# Output of a DFT surrogate for known or invented materials

According to an ML model of the study of a defect (r²SCAN+rVV10, against HSE06's band edges, with one trapped carrier's self-interaction removed), bromine at the iodine position in Ga2ThI6 in P21/c (remark: further charges may be stable) has a defect formation energy at mid-gap under the most favorable growth conditions of 0.18 eV.
According to ML-r²SCAN+rVV10 with HSE06 band edges, yttrium at the hydrogen position in KIn(SH)4 in I-4 (in the growth regime where the defect forms most readily) (remark: further charges may be stable) has a formation energy (E_F = E_g/2) of 2.86 eV.
According to ML-r²SCAN+rVV10 with HSE06 band edges, fluorine at the selenium position in ordered Al2Se0.75S2.25 in P-1 (in the growth regime where the defect forms most readily) (remark: further charges may be stable) has a formation energy (E_F = E_g/2) of 0.77 eV.
According to ML-r²SCAN with HSE06 band edges, antisite silver on the mercury sublattice in AgCuHgSiS4 in I-4 (in the growth regime where the defect forms most readily) (remark: further charges may be stable) has a formation energy (E_F = E_g/2) of 0.23 eV.
According to an ML model of the study of a defect (r²SCAN, against HSE06's band edges), an aluminum interstitial in Mg2GeSiN4 in Pmn21 (remark: further charges may be stable) has a defect formation energy at mid-gap under the most favorable growth conditions of 6.04 eV.
According to ML-r²SCAN with HSE06 band edges, strontium at the silver position in Ag2SO4 in Fddd (in the growth regime where the defect forms most readily) (remark: further charges may be stable) has a formation energy (E_F = E_g/2) of 1.28 eV.
At the ML-r²SCAN with HSE06 band edges level, interstitial ruthenium in SrRuOsO6 in P312 (in the growth regime where the defect forms most readily) (remark: further charges may be stable) shows a formation energy (E_F = E_g/2) of 2.16 eV.
According to ML-r²SCAN+rVV10 with HSE06 band edges, Ni on Ge's site in Sr2GeSe4 in Ama2 (in the growth that favours it most) (remark: further charges may be stable) has a formation energy (E_F = E_g/2) of 1.87 eV.
At the ML-r²SCAN+rVV10 with HSE06 band edges level, aluminum at the zinc position in ZnBeTe2 in Pmn21 (in the growth regime where the defect forms most readily) (remark: further charges may be stable) shows a formation energy (E_F = E_g/2) of 0.77 eV.
According to ML-r²SCAN with HSE06 band edges, a hydrogen interstitial in Ca3Ga2N4 in C2/c (in the growth regime where the defect forms most readily) (remark: further charges may be stable) has a formation energy (E_F = E_g/2) of 1.05 eV.
According to ML-r²SCAN with HSE06 band edges, interstitial H in Ga3AlO6 in R-3 (in the growth that favours it most) (remark: further charges may be stable) has a formation energy (E_F = E_g/2) of 0.83 eV.
According to ML-r²SCAN+rVV10 with HSE06 band edges, a vacant lead site in Pb3MgSe4 in R-3m (in the growth regime where the defect forms most readily) (remark: further charges may be stable) has a formation energy (E_F = E_g/2) of -0.50 eV.